Compound; Theory; GB segregation free energy [eV]
I in Mo at 400 K; ML-r²SCAN; -1.78
calcium in nickel at 700 K; ML-r²SCAN; -1.60
magnesium in copper at 900 K; ML-r²SCAN; -0.44
chromium in iridium at 650 K; ML-r²SCAN; -0.11
lithium in aluminum at 800 K; ML-r²SCAN; -0.21
cadmium in rhodium at 600 K; ML-r²SCAN; -0.60
calcium in platinum at 600 K; ML-r²SCAN; -0.81
Pb in Ti at 400 K; ML-r²SCAN; -0.36
bismuth in rhodium at 700 K; ML-r²SCAN; -0.92
sulfur in rhodium at 750 K; ML-r²SCAN; -1.54
selenium in palladium at 900 K; ML-r²SCAN; -0.68
thallium in gold at 600 K; ML-r²SCAN; -0.38